Machine-learning estimates, not calculations

| Formula | Space group | System | Functional | Remark | Result |
|---|---|---|---|---|---|
| 4H-SiC | P63mc | aluminum incorporated on the carbon sublattice paired with arsenic incorporated on the silicon sublattice (Al_C–As_Si) | ML-HSE06 | shallow levels aren't counted | transition level above valence band (+1/0) 0.91 eV |
| monoclinic HfO2 | - | oxygen monovacancy paired with sodium at an interstitial site (V_O–Na_i) | estimated HSE06 | - | binding energy (positive if they attract) (v_O(+2) + Na_i(+1) → v_O–Na_i(+3)) -0.13 eV |